All values below are estimates from a machine-learned model of what the named method would give, not calculations or measurements. Some random noise has been added.

The estimated HSE06 data give the defect binding energy (pair and separate parts all uncharged, positive means bound) for C substituting for Ge adjacent to interstitial Li in SiGe as -0.1 eV.
Estimated neutral binding energy (referenced to the two isolated neutral defects, positive if pairing is favoured) for a defect pair in zinc-blende AlAs with the H_i defect next to a single Mg atom replacing Al (estimated HSE06): about 2.81 eV.
What does estimated r2SCAN give for the impurity-modified work of separation of Ag(001)/SrO(001) (rock salt structure) with 1.1e15 atoms/cm² of B between film and substrate (remark: not checked against measurements)? about 1.0 J/m².
For an extra Ag atom between lattice sites at the interface of Ge(001) with an overlayer of amorphous SiO2 (remark: an idealized interface; a learned potential made the glass), estimated r2SCAN gives the interface segregation energy (referenced to the dopant inside the semiconductor, negative if the best interface site attracts it) as -1.3 eV.
Next is a film of Pd(001) on rutile-type SnO2(110) with 10.5 F atoms per square nanometre at the interface (remark: this method failed a lab check: a work of adhesion's change between two substrates), where estimated r2SCAN+rVV10 puts the impurity-modified work of separation at 1.72 J/m².
The estimated r2SCAN prediction for the interface segregation energy (lowest-energy interface site minus semiconductor bulk site) of one N atom in place of a host Si atom at the interface between Y and Si(111) (remark: an idealized interface) is -1.72 eV.
The short answer is that the estimated HSE06 pair binding strength (energy by which the neutral pair lies below its separate neutral constituents) for the Sb_Si substitutional defect immediately neighbouring a single Na atom replacing Si in SiGe (F-43m) is about 1.5 eV.
Property: relaxed separation energy per unit area; system: an interface holding a sheet density of 4.9e14 Cr atoms per cm² between Sb(0001) and ZrO2-ended cubic perovskite-type BaZrO3(001) (remark: this method failed a lab check: a work of adhesion's change between two substrates); estimated r2SCAN+rVV10 value: 0.80 J/m².
Estimated interface segregation energy for an interface between ZrIr2 (relaxed from COD 1522490) and Si(001) containing a substitutional Ge atom (remark: an idealized interface) (estimated r2SCAN): about -0.2 eV.
Property: work of separation; system: a film of In(101) on Al-ended aluminium diboride-type AlB2(0001) with N impurities at 2.9e14 cm⁻² at the interface (remark: this method has passed no lab check, and failed one on pairs that react); estimated r2SCAN+rVV10 value: 0.8 J/m².
The estimated HSE06 number for the neutral binding energy (referenced to the two isolated neutral defects, positive if pairing is favoured) of a pair of adjacent defects in Ge comprising an extra S atom between lattice sites and C at an interstitial site is 1.4 eV.
According to estimated HSE06, the defect-pair binding energy (all species neutral, positive for attraction) for Cu substituting for Ge next to the Mg_Si substitutional defect in SiGe, ordered as zinc blende (the real alloy is random) equals 1.1 eV.
With the estimated r2SCAN functional, the interfacial segregation energy for substitutional Se on the Si site in the interfacial region of Yb (fcc)/Si(110) (remark: an idealized interface) works out to -2.31 eV.
The defect binding energy (pair and separate parts all uncharged, positive means bound) obtained with estimated HSE06 for an extra Ag atom between lattice sites as a nearest neighbour of one Sc atom in an interstitial position in InGaZnO4 is -0.23 eV.
